Machine-learning estimates, not calculations

* P63/mmc Ti3SiC2(10-12) on P63/mmc NbSe2(0001): surrogate r²SCAN+rVV10 work of separation W_sep 1.23 J/m2
* cubic CoSi2(110) covered by tetragonal YSi2(103): surrogate r²SCAN+rVV10 work of separation W_sep 2.27 J/m2
* P63/mmc Cr2AlC(0001) on R-3c CaCO3(10-11): surrogate r²SCAN+rVV10 (remark: this method failed a lab check: work of separation) work of separation W_sep 0.83 J/m2
* trigonal BaMg2As2(0001) covered by orthorhombic Pd3Te2(010): surrogate r²SCAN+rVV10 (remark: this method failed a lab check: work of separation) work of separation W_sep 1.36 J/m2